Be2 S1 Se1 (P4_2/nmc) by ML-r2SCAN+rVV10 and HSE06 => static relative permittivity 7.1
Cr2 Lu1 Mg2 O8 Y1 (Imma) by ML-r2SCAN+U and HSE06 => static relative permittivity 12.3